Estimated by a model fitted to DFT

monoclinic HfO2 (P21/c), nearest-neighbour pair of one P atom in place of a host O atom and a single Zr atom replacing Hf
functional: ML-HSE06
remark: shallow levels aren't counted
ε(+1/-1) − E_V: 2.46 eV